Surrogate-model predictions

[ML-estimated r2SCAN+rVV10] β-Ta2N(0001) on an orthorhombic GeF2(101) substrate (remark: this method failed a lab check: work of separation): work of interfacial separation = 2.5 J m⁻²
[ML-estimated r2SCAN+rVV10] α-Al(111) on a cubic Ca3SnO(110) substrate (remark: this method failed a lab check: work of separation): work of interfacial separation = 1.1 J m⁻²